Compound  Symmetry  System  Method  Remark  Result
Hf  P63/mmc  dilute Mn dopant  ML-r²SCAN  -  heat of solution with respect to the pure elemental solute 0.4 eV
PoS2  P-3m1  -  ML-HSE  -  estimated bandgap 1.1 eV
CaCd2Sb2 (0001)/FeBO3 (0001) interface  -  -  ML-r²SCAN+rVV10 with HSE06 band edges  -  valence-band edge of the film above that of the substrate 2.9 eV
CdC2H3PO3·H2O  Pmn21  -  ML-r²SCAN+rVV10  -  shear elastic modulus 13 GPa
SrCO3 (100)/Si (110) interface  -  -  ML-r²SCAN+rVV10 with HSE06 band edges  -  valence-band edge of the film above that of the substrate -4.0 eV
Fe5CoNi4  P4/m  -  ML-r²SCAN  -  incompressibility 198 GPa
K4AsF  C2/c  -  ML-HSE  -  estimated bandgap 0.8 eV
interface of In0.125Al0.875As with Al0.5625Ga0.4375As, strained to Ge (001)  -  -  ML-HSE06 + spin-orbit coupling  this method failed a lab check  valence-band edge of the first layer above that of the second layer -0.1 eV